Estimates, from a fitted model

ML-estimated Debye temperature [K]
EuZn₂Te₂: 197
EuSn2Au: 185
YbAgCd: 174
Na₀.₂Li₀.₈LuW₂O₈: 326
Sr₂ZnSbN: 262
AsPd: 240
YbNi₂Pb: 189
tetragonal GdPt₂Ge₂ (I4/mmm, No. 139): 204
Ti₀.₉₇₄Hf₀.₀₀₄₁Zr₀.₀₉₇₉Al₀.₉₂₄: 503
ZrTiW: 249
Cu₈Mo₃: 358
FeRhBi₃: 134
GdV₄P₁₂: 583
LaCuIn₃: 240
Cu₆Mo₆C: 421
Pd₇Se₁.₈₄Te₀.₁₆: 221
Ce₆MnSb₁₅: 213
Sr₂AuTaO₆: 339
orthorhombic Sn₃Si₁₄ (Fddd, No. 70): 454
ZnSr₂P₂: 314
NdAl₉Co: 437
MnSiPd: 343
Eu₃Si₂P₄: 300
Hg₂Bi: 90.0